Surrogate-model predictions

## tetragonal germania, germanium-site lithium complexed with germanium-site silicon
ML-predicted HSE results
complex binding energy (isolated defects minus complex) for neutral pair from neutral constituents: 0.44 eV